These calculated values have been blurred a little, so none is exact

With approximate r2SCAN, we obtain for interstitial potassium diffusion in HfZrO4 (Pc) (ordered ferroelectric, charge +1) a migration barrier (along [0 0 1]) of 1.3 eV. With approximate HSE06, we obtain for a complex of In on the Ga site and an extra, interstitial O atom in β-Ga2O3 (remark: the host may rearrange around In_Ga–O_i(+2)) a binding energy (Fermi level at the host's own trapped hole's level) of 0.01 eV. Calculations on a single F atom replacing O immediately neighbouring the Ti monovacancy in anatase (TiO2) with approximate HSE06 (remark: the host may rearrange around F_O–v_Ti(+1)) yield a charge transition level (+1/-3) below the conduction band minimum of 1.67 eV. Calculations on S on N's site next to a vacancy of B in cubic BN with approximate HSE06 (remark: S_N–v_B(0) has rearranged away from the named sites) yield a binding energy (positive if they attract) (between neutral defects) of 7.74 eV. Calculations on the first-neighbour pair formed by a single P vacancy and one Zn atom in place of a host Ga atom in zinc-blende GaP with approximate HSE06 yield a +2/0 charge-state transition energy above the VBM of 0.71 eV. With approximate HSE06, we obtain for C at an O site in hexagonal La2O3 (remark: the host may rearrange around C_O(+6); C_O(+6) may not be converged; the host may rearrange around C_O(+4)) a (+6/+4) level measured from the valence band maximum of 2.4 eV. Calculations on Nb on Hf's site next to interstitial N in monoclinic HfO2 with approximate HSE06 (remark: Nb_Hf–N_i(-2) can rearrange into a lower defect; Nb_Hf–N_i can rearrange into a lower defect) yield a 0/-2 level, VBM-referenced of 3.74 eV. With approximate HSE06, we obtain for a complex of the In-on-Cd substitution and interstitial H at nearest-neighbour separation in zinc-blende CdTe a +2/0 charge-state transition energy above the VBM of 0.77 eV.